Neural-network predictions for materials that may not exist (not first-principles results):

[ML-HSE] SrSiF6 [R-3m]: high-frequency relative permittivity = 2.11
[ML-HSE] Rh2MgO4 [Cmmm]: high-frequency relative permittivity = 5.29
[ML-r²SCAN] HoSF [P4/nmm]: high-frequency relative permittivity = 5.39
[ML-r²SCAN] VNbO5 [P4/n]: high-frequency relative permittivity = 5.10
[ML-PBEsol+U] spinel Cr2CaO4: high-frequency relative permittivity = 4.72
[ML-HSE06, on the structure from r2SCAN+rVV10] GeCl2 [P-3m1]: high-frequency dielectric constant (HSE06) = 4.56
[ML-r²SCAN] SrSiV2O8 [P-1]: high-frequency relative permittivity = 3.67
[ML-r²SCAN] CdLi2I4 [P1]: high-frequency dielectric constant ε∞ (r2SCAN) = 3.49
[ML-HSE] La2Hf2O7 [Fd-3m]: high-frequency relative permittivity = 4.05
[ML-r²SCAN] Sm2SrO4 [Fd-3m]: high-frequency dielectric constant ε∞ (r2SCAN) = 3.62
[ML-r²SCAN] Zn2MgO3 [Cc]: high-frequency relative permittivity = 3.68
[ML-r²SCAN] In2Sr2O5 [Ima2]: high-frequency dielectric constant ε∞ (r2SCAN) = 3.94
[ML-r²SCAN] Bi2SmO4I [P4/mmm]: high-frequency relative permittivity = 6.01
[ML-HSE] MoNi2ZnTl3F13 [P-1]: high-frequency relative permittivity = 2.80
[ML-r²SCAN] Tl2C2O4 [P21/c]: high-frequency dielectric constant ε∞ (r2SCAN) = 3.88
[ML-r2SCAN+U and HSE06] Cu2Na5K7Si12Ge2 [P-3m1]: high-frequency relative permittivity = 7.30